{"formula": "LaRuSc2", "sg": "No. 63", "xc": "ML-r2SCAN", "B/G ratio": 2.61}
{"formula": "Zr8Ag4Sn7PPd12", "sg": "No. 146", "xc": "ML-r2SCAN", "cell volume per atom [A^3/atom]": 19.2}
{"formula": "MgGe2Se5", "sg": "No. 5", "case": "for T = 300 K", "xc": "ML-r2SCAN+rVV10", "median heat-carrier lifetime [ps]": 17.6}
{"formula": "BiIr2Cu", "sg": "No. 12", "xc": "ML-r2SCAN", "absorption cross section per unit volume of a small sphere in water from 400 to 700 nm [μm²/μm³]": 12.7}
{"formula": "Sc6Ag8BiSe9", "sg": "No. 160", "xc": "ML-r2SCAN", "λ × ρ_0 [×10⁻¹⁶ Ω m²]": 46.9}
{"formula": "Zr2CuAu3", "sg": "No. 8", "xc": "ML-r2SCAN", "single-crystal elastic constant C33 [GPa]": 234}
{"formula": "Sr7H12Br2", "sg": "No. 174", "case": "for T = 300 K", "xc": "ML-r2SCAN", "percent 4-phonon contribution to τ⁻¹ of heat-carrying phonons": 9.3}
{"formula": "Sc6C2I11", "sg": "No. 2", "case": "for T = 300 K", "xc": "ML-r2SCAN+rVV10", "isochoric heat capacity Cv [MJ/(m³ K)]": 1.21}
{"formula": "HfPtPd2B", "sg": "No. 123", "xc": "ML-r2SCAN", "spectral reflectance R(λ) at 633 nm [%]": 46.0}
{"formula": "Ca10(SiO4)6Mo", "sg": "No. 147", "xc": "ML-r2SCAN", "vibrational free energy at 100 K [meV/atom]": 76.3}
{"formula": "Fe5AuAg4", "sg": "No. 123", "xc": "ML-r2SCAN", "single-crystal elastic constant C13 [GPa]": 112}
{"formula": "ZnInAlTe3S", "sg": "No. 1", "xc": "ML-r2SCAN+rVV10 and r2SCAN", "highest electromechanical coupling k² in the thickness-shear mode [%]": 1.1}
{"formula": "Mn3Al14SiSe19S7", "sg": "P-1", "xc": "ML-r2SCAN+rVV10 shifted to the HSE06 gap", "n(589 nm)": 2.36}
{"formula": "Cs2PaZn2Br5Cl5", "sg": "No. 14", "xc": "ML-r2SCAN+rVV10", "density of states effective mass of holes [m0]": 17.7}
{"formula": "Na3Zn2USe6", "sg": "No. 12", "xc": "ML-r2SCAN+rVV10", "energy difference from the first conduction band to the next with the same spin [eV]": 0.03}
{"formula": "Cu21Ni10Te3Rh2", "sg": "No. 166", "xc": "ML-r2SCAN+rVV10", "localized surface plasmon resonance quality factor −ε_1/ε_2 at 633 nm": 0.40}